# A fitted model's guesses for known or invented materials

Calculations on glassy germanium-tellurium-selenium (11 at.% Ge, 77 at.% Te and 12 at.% Se) with ML-HSE06 (remark: a learned potential made the glass) yield a predicted gap without tail states of 1.3 eV. With ML-HSE06, we obtain for glassy silicon-arsenic-selenium (13 at.% Si, 18 at.% As and 69 at.% Se) (remark: a learned potential made the glass) a predicted gap without tail states of 2.5 eV. With ML-r2SCAN+D3, we obtain for amorphous Si19Te14Se67 (remark: a learned potential made the glass) a predicted gap without tail states of 1.7 eV. Calculations on glassy Si22.1La12Ta1.1O64.9 with ML-HSE06 (remark: a learned potential made the glass) yield a predicted bandgap with tail states of 5.7 eV. With ML-r²SCAN, we obtain for glassy Si27.7Y9.1Mg1.1O45.9N16.1 (remark: a learned potential made the glass) a predicted bandgap with tail states of 3.7 eV. Calculations on glassy silicon-arsenic-selenium-sulfur (13 at.% Si, 20 at.% As, 21 at.% Se and 46 at.% S) with ML-HSE06 (remark: a learned potential made the glass) yield a predicted gap without tail states of 2.8 eV. Calculations on glassy Si24Mg8.9Sc4.1O63 with ML-r²SCAN (remark: a learned potential made the glass) yield a predicted bandgap with tail states of 4.3 eV. With ML-r²SCAN, we obtain for amorphous Si51Sc29Al13La7 oxynitride with 21% N (remark: a learned potential made the glass) a predicted bandgap with tail states of 3.3 eV. With ML-HSE06, we obtain for glassy gallium-germanium-selenium-sulfur (17 at.% Ga, 11 at.% Ge, 30 at.% Se and 42 at.% S) (remark: a learned potential made the glass) a predicted gap without tail states of 2.3 eV. With ML-HSE06, we obtain for amorphous Si61Sr39 oxide (remark: a learned potential made the glass) a predicted bandgap with tail states of 5.4 eV. With ML-HSE06, we obtain for amorphous Mg39Si34Th27 oxide (remark: a learned potential made the glass) a predicted bandgap with tail states of 5.5 eV. With ML-HSE06, we obtain for glassy germanium-silicon-tellurium-sulfur (10 at.% Ge, 9 at.% Si, 14 at.% Te and 67 at.% S) (remark: a learned potential made the glass) a predicted gap without tail states of 2.5 eV. Calculations on amorphous Al78Si22 oxide with ML-HSE06 (remark: a learned potential made the glass) yield a predicted bandgap with tail states of 5.4 eV. Calculations on amorphous Sb7Si6Se55Te32 with ML-HSE06 (remark: a learned potential made the glass) yield a predicted gap without tail states of 1.6 eV. With ML-r2SCAN+D3, we obtain for glassy arsenic-selenium (45 at.% As and 55 at.% Se) (remark: a learned potential made the glass) a predicted gap without tail states of 1.7 eV. Calculations on glassy Si24.1Mg12.9Y4.6O39.8N18.7 with ML-r²SCAN (remark: a learned potential made the glass) yield a predicted bandgap with tail states of 3.5 eV. With ML-r²SCAN, we obtain for glassy SiTiAlO<sub>x</sub> (Si:Ti:Al = 87:8:5) (remark: a learned potential made the glass) a predicted bandgap with tail states of 3.8 eV. With ML-HSE06, we obtain for glassy germanium-antimony-selenium-sulfur (27 at.% Ge, 4 at.% Sb, 12 at.% Se and 57 at.% S) (remark: a learned potential made the glass) a predicted gap without tail states of 2.9 eV. With ML-r²SCAN, we obtain for glassy Y24Si14.5Al2.9O36.9N21.7 (remark: a learned potential made the glass) a predicted bandgap with tail states of 3.2 eV. Calculations on amorphous Si78Ta16Y6 oxide with ML-HSE06 (remark: a learned potential made the glass) yield a predicted bandgap with tail states of 5.4 eV. Calculations on glassy Si22.7Ta10.2O59N8 with ML-r²SCAN (remark: a learned potential made the glass) yield a predicted bandgap with tail states of 2.9 eV. With ML-r²SCAN, we obtain for glassy Si14.9La13.1Ti7.5O64.5 (remark: a learned potential made the glass) a predicted bandgap with tail states of 3.5 eV. With ML-r²SCAN, we obtain for amorphous Al61Si39 oxynitride with 35% N (remark: a learned potential made the glass) a predicted bandgap with tail states of 3.3 eV. Calculations on amorphous Sr47Si30Al19Y4 oxide with ML-r²SCAN (remark: a learned potential made the glass) yield a predicted bandgap with tail states of 4.1 eV. With ML-r2SCAN+D3, we obtain for glassy silicon-arsenic-tellurium (15 at.% Si, 37 at.% As and 48 at.% Te) (remark: a learned potential made the glass) a predicted gap without tail states of 1.2 eV. Calculations on amorphous Ge9As6Te61S24 with ML-r2SCAN+D3 (remark: a learned potential made the glass) yield a predicted gap without tail states of 1.1 eV. With ML-HSE06, we obtain for amorphous Si62Ti38 oxide (remark: a learned potential made the glass) a predicted bandgap with tail states of 4.7 eV. With ML-r²SCAN, we obtain for amorphous La69Si31 oxynitride with 30% N (remark: a learned potential made the glass) a predicted bandgap with tail states of 2.9 eV. Calculations on glassy silicon-arsenic-selenium (39 at.% Si, 31 at.% As and 30 at.% Se) with ML-r2SCAN+D3 (remark: a learned potential made the glass) yield a predicted gap without tail states of 1.7 eV. With ML-HSE06, we obtain for glassy Si20.1Al17.8O52.8N9.3 (remark: a learned potential made the glass) a predicted bandgap with tail states of 4.8 eV. Calculations on glassy Si26Ti4.8Mg3.8O65.4 with ML-r²SCAN (remark: a learned potential made the glass) yield a predicted bandgap with tail states of 3.2 eV. Calculations on glassy Al18.1Y11.7Si4.1Ta3.8O62.3 with ML-HSE06 (remark: a learned potential made the glass) yield a predicted bandgap with tail states of 5.3 eV.